## trigonal CaHfSeO<sub>6</sub> [P312]
ML-DFT (r2SCAN) results
E<sub>f</sub>: -2.30 eV atom⁻¹

## Ca2NiPt3Ge4 [P-4m2]
ML-DFT (r2SCAN) results
E<sub>f</sub>: -0.77 eV atom⁻¹

## tetragonal Ca<sub>2</sub>Zn<sub>5</sub>GaFeAu<sub>3</sub> [P-4m2]
ML-DFT (r2SCAN) results
E<sub>f</sub>: -0.36 eV atom⁻¹

## Ir2Zn3 [I4/mmm]
ML-DFT (PBEsol) results
E<sub>f</sub>: -0.16 eV atom⁻¹

## monoclinic Sc<sub>4</sub>Ga<sub>5</sub>Al<sub>2</sub> [P2/m]
ML-DFT (r2SCAN) results
E<sub>f</sub>: -0.55 eV atom⁻¹

## orthorhombic RbYCaBr<sub>6</sub> [Fmmm]
ML-r2SCAN+rVV10 results
E<sub>f</sub>: -2.16 eV atom⁻¹

## rhombohedral NiAuInN<sub>3</sub> [R3m]
ML-HSEsol results
E<sub>f</sub>: 0.26 eV atom⁻¹

## tetragonal CaAu<sub>3</sub>Si [P4/nmm]
ML-DFT (r2SCAN) results
E<sub>f</sub>: -0.53 eV atom⁻¹

## orthorhombic LaYAl<sub>7</sub>In<sub>7</sub>O<sub>24</sub> [Imm2]
ML-DFT (r2SCAN) results
E<sub>f</sub>: -2.72 eV atom⁻¹

## trigonal YBaIr<sub>2</sub>Al<sub>2</sub> [P-3m1]
ML-DFT (r2SCAN) results
E<sub>f</sub>: -0.74 eV atom⁻¹

## rhombohedral CsAcTh<sub>2</sub>Te<sub>4</sub> [R-3m]
ML-DFT (r2SCAN) results
E<sub>f</sub>: -1.45 eV atom⁻¹

## cubic Pd<sub>6</sub>OSb [Fm-3m]
ML-DFT (r2SCAN) results
E<sub>f</sub>: -0.28 eV atom⁻¹

## orthorhombic HfSiNiAs [Pccm]
ML-DFT (r2SCAN) results
E<sub>f</sub>: -0.74 eV atom⁻¹

## triclinic NiGa<sub>3</sub>O<sub>3</sub> [P1]
ML-DFT (r2SCAN) results
E<sub>f</sub>: -1.48 eV atom⁻¹

## orthorhombic BaAuScSe<sub>2</sub>S [Cmcm]
ML-DFT (r2SCAN) results
E<sub>f</sub>: -1.65 eV atom⁻¹

## trigonal Ni<sub>2</sub>AgAl<sub>3</sub> [P-3m1]
ML-DFT (r2SCAN) results
E<sub>f</sub>: -0.45 eV atom⁻¹